Estimates, from a fitted model

The ML-estimated fundamental gap of Sr0.2Ca0.8Mg2Sb2 (room temperature) is 1.49 electron volts.
The ML-estimated static dielectric constant of SrYGaO4 is of order 15.
The room-temperature ML-estimated static dielectric constant in P-1 Zn4HfN4 is 20.3.
Hf0.9Y0.1O1.926 shows an ML-estimated thermal conductivity of around 4.81 W/mK.
ML-estimated fundamental band gap of Sn0.4Mg0.6Se at 300 K: 1.57 electron-volts
Chapter 3 focuses on Ti0.8In0.2, with an ML-estimated Young's modulus of 123 GPa.
As discussed, the ML-estimated band gap of La8Sb1.96As0.04S15 is 2.30 electron-volts.
At room temperature, P1.92As0.08O3 [P2_1/c] has an ML-estimated band gap of 5.2 eV.
The ML-estimated lattice parameter of Fm-3m Mn0.88Ni0.804Pd1.206Sb is close to 7.27 Å.
CsSnBr5, ML-estimated characteristic Debye temperature: 82.5 K (RT)
For Pb0.49Ba0.51F2: ML-estimated bandgap ≈ 6.0 electronvolts
GaCdTe3's ML-estimated total thermal conductivity is 0.0156 W/(cm K).